Values estimated by a neural network for known or invented materials (not calculations)

ML-r²SCAN gives the (Pr_Ni + Ni_Pr) defect complex in cubic Laves phase PrNi$_2$ (charge: 0) a site-exchange energy for two neighboring atoms of 2.5 eV.
ML-r2SCAN+rVV10 gives the (Ge_Cs + Cs_Ge) defect complex in Cs$_6$Si$_2$Ge$_4$O$_{15}$ (R3c) (charge: 0) a site-exchange energy for two neighboring atoms of 3.9 eV.
ML-r²SCAN predicts that the (Pd_Ga + Ga_Pd) defect complex in CaPd$_2$Ga (Pnma) (charge: 0) has a site-exchange energy for two neighboring atoms of 1.2 eV.
ML-r²SCAN predicts that the (Si_Zr + Zr_Si) defect complex in Zr$_3$SiO$_8$ (I-42m) (charge: 0) has a site-exchange energy for two neighboring atoms of 2.0 eV.
ML-r²SCAN gives the (Fe_Zr + Zr_Fe) defect complex in Zr$_5$Fe$_3$B (P6$_3$/mcm) (charge: 0) a site-exchange energy for two neighboring atoms of 1.6 eV.
ML-r²SCAN predicts that the (Cr_Hf + Hf_Cr) defect complex in Ag$_2$Cr$_3$HfS$_8$ (Pmna) (charge: 0) has a site-exchange energy for two neighboring atoms of -0.1 eV.
ML-r2SCAN+rVV10 predicts that the (Ag_Cd + Cd_Ag) defect complex in Ag$_2$Cd$_7$S$_8$ (I-4m2) (charge: 0) has a site-exchange energy for two neighboring atoms of 0.1 eV.
ML-r²SCAN gives the (Al_Si + Si_Al) defect complex in ZrAlSi (Pnma) (charge: 0) a site-exchange energy for two neighboring atoms of 0.8 eV.
ML-r²SCAN gives the (Zr_Fe + Fe_Zr) defect complex in Fe$_3$Zr$_{13}$ (R3c) (charge: 0) a site-exchange energy for two neighboring atoms of 1.2 eV.
ML-r²SCAN predicts that the (Au_Ge + Ge_Au) defect complex in BaAu$_3$Ge (P4/nmm) (charge: 0) has a site-exchange energy for two neighboring atoms of 0.3 eV.
ML-r2SCAN+rVV10 gives the (As_Sb + Sb_As) defect complex in ordered InSb$_{0.25}$As$_{0.75}$ (P-43m) (charge: 0) a site-exchange energy for two neighboring atoms of -0.2 eV.
ML-r2SCAN+rVV10 predicts that the (Ga_In + In_Ga) defect complex in ordered In$_{0.5}$Ga$_{0.5}$Sb (I-42d) (charge: 0) has a site-exchange energy for two neighboring atoms of 0.0 eV.